Surrogate-model predictions

{"formula": "monoclinic HfO2", "sg": "P2_1/c", "case": "silicon–tantalum complex (Si(O)–Ta(Hf))", "xc": "ML-predicted HSE06 hybrid DFT", "remark": "shallow levels aren't counted", "charge-state transition level (+3/+1) referenced to the VBM [eV]": 2.59}
{"formula": "hexagonal La2O3", "sg": "P-3m1", "case": "Si on La's site next to interstitial Cr", "xc": "ML-HSE06 hybrid DFT", "E_bind (Si(La)^+1 + Cr(i)^+1 -> (Si(La)–Cr(i))^+2, positive means attraction) [eV]": 0.75}
{"formula": "wurtzite AlN", "sg": "P6_3mc", "case": "cadmium–carbon complex (Cd(Al)–C(i))", "xc": "ML-HSE06 hybrid DFT", "remark": "shallow levels aren't counted", "charge-state transition level (+1/0) referenced to the VBM [eV]": 2.31}
{"formula": "diamond cubic Si", "sg": "Fd-3m", "case": "interstitial Co next to interstitial Ni", "xc": "estimated HSE06 hybrid DFT", "E_bind (Co(i)^0 + Ni(i)^0 -> (Co(i)–Ni(i))^0, positive means attraction) [eV]": 0.18}
{"formula": "Cu2O", "sg": "Pn-3m", "case": "As on Cu's site next to K on Cu's site", "xc": "ML-estimated HSE06 hybrid DFT", "E_bind (neutral pair from neutral constituents, positive means attraction) [eV]": 0.28}
{"formula": "zinc-blende gallium arsenide", "sg": "F-43m", "case": "bromine atom occupying an arsenic lattice site complexed with a beryllium atom occupying a gallium lattice site", "xc": "surrogate HSE06 hybrid DFT", "remark": "shallow levels aren't counted", "charge-state transition level (+1/−1) referenced to the VBM [eV]": 1.27}
{"formula": "rutile SnO2", "case": "tungsten–sodium complex (W(Sn)–Na(i))", "xc": "estimated HSE06 hybrid DFT", "E_bind (neutral pair from neutral constituents, positive means attraction) [eV]": 0.14}
{"formula": "GaSb-I", "case": "phosphorus–vacancy complex (P(Ga)–V(Sb))", "xc": "ML-HSE06 hybrid DFT", "E_bind (P(Ga)^0 + V(Sb)^-1 -> (P(Ga)–V(Sb))^-1, positive means attraction) [eV]": 1.09}
{"formula": "B4 ZnO", "case": "beryllium–molybdenum complex (Be(Zn)–Mo(Zn))", "xc": "ML-HSE06 hybrid DFT", "remark": "shallow levels aren't counted", "charge-state transition level (+3/+2) under the CBM [eV]": 1.67}
{"formula": "zinc-blende ZnS", "case": "oxygen–oxygen complex (O(S)–O(S))", "xc": "ML-HSE06 hybrid DFT", "E_bind (O(S)^0 + O(S)^0 -> (O(S)–O(S))^0, positive means attraction) [eV]": 0.19}
{"formula": "CuAu-I ordered In0.5Ga0.5As", "sg": "P-4m2", "case": "tantalum–zinc complex (Ta(In)–Zn(Ga)), ordered alloy", "xc": "ML-predicted HSE06 hybrid DFT", "remark": "shallow levels aren't counted", "charge-state transition level (+1/0) referenced to the VBM [eV]": 0.6}
{"formula": "4H-SiC", "case": "phosphorus–zinc complex (P(C)–Zn(Si))", "xc": "ML-estimated HSE06 hybrid DFT", "remark": "shallow levels aren't counted", "charge-state transition level (+1/0) referenced to the VBM [eV]": 0.09}